Estimates, from a fitted model

Table. ML-estimated electron affinity χ [electron-volts].
ScBr3 (R-3) 3.76
As7.2Sb0.8S8.1 3.94
Sr3Al2Te2Se4 2.81
RbZnN 2.05
Mg$_6$TaZn$_2$N$_7$ 1.85
Cs$_2$Se 0.47
KAu (Pm$\bar{3}$m) 2.04
In$_{2.085}$Se$_{0.9}$S$_{2.1}$ 4.61
YGe$_3$SF$_{13}$ 3.20
SrS$_{0.7}$Se$_{0.3}$ 1.88
Zn0.79Sn1.21N2 4.70
ScI$_3$ 3.81
CH6NGeCl3 2.88
erbium trihydride 3.40
AlC$_2$H$_6$GeBr$_3$ 2.36
SnO$_{1.98}$Se$_{0.02}$ 6.05